Learned estimates of DFT results for real and hypothetical materials (not first-principles results).

Compound	Space group	Case	Method	Result
HgMg3Se4	#215	selenium-site silicon	ML-r2SCAN+rVV10, against HSE06's band edges	defect's deepest level, from the nearer band edge 1.0 eV
Fm-3m Li2O(111) on P-3m1 La2O2S(0001), fit 3	-	-	ML-r2SCAN+rVV10	interface dipole -0.7 eV
Sc2Nb2ClF18	#6	-	ML-r2SCAN and HSE06	highest polar longitudinal frequency 819 cm-1
Ag2HgSiS3Se	#8	-	ML-r2SCAN+rVV10 and r2SCAN	elastic constant (C12) 38 GPa
RbBa2P5O15	#7	-	ML-r2SCAN and HSE06	highest polar longitudinal frequency 1332 cm-1
CoPF5	#15	-	ML-r2SCAN+U	distance to the next valence band of its spin 0.09 eV
ScMn4AlGaWO12	P21	-	ML-r2SCAN+U	estimated band gap with spin-orbit coupling 1.6 eV
ScRuRhIn	#47	-	ML-r2SCAN	reflectance (633 nm) 49 %